Estimated by a model fitted to DFT

According to estimated r2SCAN+rVV10, a film of hexagonal BaAg5(0001) on cuprite Cu2O(111) (remark: this method failed a lab check: work of separation) has a work of separation of 2.01 J/m².
At the estimated r2SCAN+rVV10 level, a film of tetragonal Ti5Si4(100) on trigonal AgScSe2(10-10) (remark: this method failed a lab check: work of separation) shows a work of separation of 2.21 J/m².
At the estimated r2SCAN+rVV10 level, a film of cubic TiC(100) on tetragonal Ga2AsP(001) [zincblende (100)] (remark: this method failed a lab check: work of separation) shows a work of separation of 1.07 J/m².
At the estimated r2SCAN+rVV10 level, a film of zircon-type TbVO4(100) on wurtz-stannite Cu2ZnSiS4(010) shows a work of separation of 0.81 J/m².
According to estimated r2SCAN+rVV10, a film of antiperovskite Ti3InN(100) on lorándite TlAsS2(001) (remark: this method failed a lab check: work of separation) has a work of separation of 2.94 J/m².
According to estimated r2SCAN+rVV10, a film of rhombohedral Ni3S2(10-11) on orthorhombic SrSn(111) has a work of separation of 1.22 J/m².
According to estimated r2SCAN+rVV10, a film of cubic Ir(111) on trigonal PtSe2(0001) has a work of separation of 1.64 J/m².
According to estimated r2SCAN+rVV10, a film of cubic ZnSe(111)B on rhombohedral Sr2NI(0001) has a work of separation of 0.23 J/m².
According to estimated r2SCAN+rVV10, Fm-3m NiSi2(111) on R-3m RbHoO2(10-11) (remark: this method failed a lab check: work of separation) has a work of separation of 0.68 J/m².
According to estimated r2SCAN+rVV10, a film of hexagonal WSe2(0001) on cubic CuI(111)A has a work of separation of 0.2 J/m².
According to estimated r2SCAN+rVV10, Al(001) on V2C(111) (ζ-Fe2N structure) (remark: this method has passed no lab check, and failed one on pairs that react) has a work of separation of 3.37 J/m².
According to estimated r2SCAN+rVV10, a film of hexagonal Sc5Ge3(10-11) on rhombohedral RbSmS2(10-14) (remark: this method failed a lab check: work of separation) has a work of separation of 1.34 J/m².
According to estimated r2SCAN+rVV10, a film of cubic LaNi2(111) on MoSi2-type TaNi2(112) has a work of separation of 3.44 J/m².
At the estimated r2SCAN+rVV10 level, ZrN(001) covered by K(110) (remark: this method has passed no lab check, and failed one on pairs that react) shows a work of separation of 0.54 J/m².
According to estimated r2SCAN+rVV10, Fm-3m Au(100) on Pmmn Cu3Al(001) has a work of separation of 2.72 J/m².
According to estimated r2SCAN+rVV10, P63/mmc Ti(0001) on Fm-3m Fe3Al(100) has a work of separation of 4.49 J/m².
At the estimated r2SCAN+rVV10 level, a film of cubic Fe3O4(100) on fcc Au(100) shows a work of separation of 1.63 J/m².
According to estimated r2SCAN+rVV10, P63/mmc La(0001) on Fm-3m Al(111) has a work of separation of 2.21 J/m².
At the estimated r2SCAN+rVV10 level, a film of rutile RuO2(110) on tetragonal YSi2(001) shows a work of separation of 3.15 J/m².
At the estimated r2SCAN+rVV10 level, a film of NaTl-type LiGa(110) on hexagonal CdSe(11-20) (remark: this method failed a lab check: work of separation) shows a work of separation of 0.97 J/m².
According to estimated r2SCAN+rVV10, a film of tetragonal SrGa4(101) on hexagonal MoSe2(0001) (remark: this method failed a lab check: work of separation) has a work of separation of 0.77 J/m².
At the estimated r2SCAN+rVV10 level, a film of cubic ScPt3(110) on monoclinic Ga2O3(100) (remark: this method failed a lab check: work of separation) shows a work of separation of 1.36 J/m².
According to estimated r2SCAN+rVV10, a film of tetragonal Ta2B(101) on cubic MgAu(110) has a work of separation of 2.76 J/m².
According to estimated r2SCAN+rVV10, a film of orthorhombic Ru2Si(001) on perovskite CaSnO3(100) (remark: this method failed a lab check: work of separation) has a work of separation of 2.65 J/m².